Estimated by a model fitted to DFT

β′-NbRu (101) on orthorhombic Y4C5 (010) / ML-r2SCAN+rVV10 / work of separation per unit area 3.66 J/m²
Pm-3m ThTe(110) on P63/mmc Sr(0001) / ML-r2SCAN+rVV10 / work of separation per unit area 1.05 J/m²
rutile RuO2 (100) on trigonal Ag2F (01-11) / ML-r2SCAN+rVV10 / work of separation per unit area 1.33 J/m²
cubic Ir (111) on tetragonal Nb5Te4 (110) / ML-r2SCAN+rVV10 / work of separation per unit area 2.47 J/m²
cubic RuSi (100) on tetragonal MgF2 (100) / ML-r2SCAN+rVV10 / work of separation per unit area 0.55 J/m²
cubic LaPb3 (100) on cubic LaRu2 (100) / ML-r2SCAN+rVV10 / work of separation per unit area 2.01 J/m²
tetragonal Ta5Si3 (211) on B2 TiRe (110) / ML-r2SCAN+rVV10 / work of separation per unit area 4.89 J/m²
C2/m CuAl(001) on P63/mmc C(0001) / ML-r2SCAN+rVV10 / work of separation per unit area 0.47 J/m²
cubic AuZn (100) on hexagonal TaB2 (10-11) / ML-r2SCAN+rVV10 / work of separation per unit area 2.43 J/m²
Pnma Pt2Ge3(001) on I4/mcm Hf2Si(101) / ML-r2SCAN+rVV10 / work of separation per unit area 3.38 J/m²
P4/mmm FePt(101) on Pbam Y4C5(100) / ML-r2SCAN+rVV10 / work of separation per unit area 2.01 J/m²
Immm Na2PtO2(001) on Pbam Bi2Al4O9(010) / ML-r2SCAN+rVV10 / work of separation per unit area 0.79 J/m²
monoclinic Al2O3 (100) on fluorite ThO2 (110) / ML-r2SCAN+rVV10 / work of separation per unit area 1.2 J/m²
tetragonal InGaP2 (112) [zincblende (110)] on rhombohedral KTbS2 (10-14) / ML-r2SCAN+rVV10 / work of separation per unit area 0.54 J/m²
P4/mmm Ba2Nb5O9(001) on Pnma BiCuS2(001) / ML-r2SCAN+rVV10 (remark: this method failed a lab check: work of separation) / work of separation per unit area 1.23 J/m²
I4/mmm Gd2BiO2(001) on P41212 MgAs4(100) / ML-r2SCAN+rVV10 (remark: this method failed a lab check: work of separation) / work of separation per unit area 1.89 J/m²
cubic YMg (100) on cubic LaRu2 (111) / ML-r2SCAN+rVV10 / work of separation per unit area 2.53 J/m²
rhombohedral KHoS2 (10-11) on cubic C (100) / ML-r2SCAN+rVV10 / work of separation per unit area 1.17 J/m²
P63/mmc Ti3SiC2(0001) on P6/mmm TaB2(10-12) / ML-r2SCAN+rVV10 / work of separation per unit area 4.29 J/m²
Pm-3m VTc(111) on Pmmn Ag3Sn(001) / ML-r2SCAN+rVV10 / work of separation per unit area 3.09 J/m²
orthorhombic FeAl6 (100) on tetragonal Sn (100) / ML-r2SCAN+rVV10 / work of separation per unit area 1.32 J/m²
Pm-3m HfIr3(111) on P63mc BeO(0001)B / ML-r2SCAN+rVV10 (remark: this method failed a lab check: work of separation) / work of separation per unit area 2.13 J/m²
Im-3m W(100) on I4/mmm TiAl3(001) / ML-r2SCAN+rVV10 / work of separation per unit area 4.86 J/m²
rhombohedral Sb (0001) on scheelite CaWO4 (001) / ML-r2SCAN+rVV10 (remark: this method failed a lab check: work of separation) / work of separation per unit area 0.31 J/m²
rock-salt NdTe (100) on tetragonal LaCuOS (001) / ML-r2SCAN+rVV10 (remark: this method failed a lab check: work of separation) / work of separation per unit area 1.33 J/m²
spinel Co3O4 (100) on cubic ZnGa2O4 (100) / ML-r2SCAN+rVV10 / work of separation per unit area 4.69 J/m²
orthorhombic CaTi2O4 (001) on tetragonal YPO4 (110) / ML-r2SCAN+rVV10 (remark: this method failed a lab check: work of separation) / work of separation per unit area 1.01 J/m²
monoclinic Ni5Ge3 (100) on orthorhombic CaSO4 (100) / ML-r2SCAN+rVV10 (remark: this method failed a lab check: work of separation) / work of separation per unit area 0.62 J/m²
Cu(001) on RuO2(110) (rutile structure) / ML-r2SCAN+rVV10 (remark: this method has passed no lab check, and failed one on pairs that react) / interface separation energy 2.05 J/m²
I4/m Nb5Se4(110) on C2/m TaAs2(10-1) / ML-r2SCAN+rVV10 / work of separation per unit area 0.98 J/m²
Fm-3m PtSn2(111) on Fm-3m Rh2P(111) / ML-r2SCAN+rVV10 / work of separation per unit area 1.9 J/m²
orthorhombic YCuS2 (100) on cubic BaS (100) / ML-r2SCAN+rVV10 / work of separation per unit area 0.49 J/m²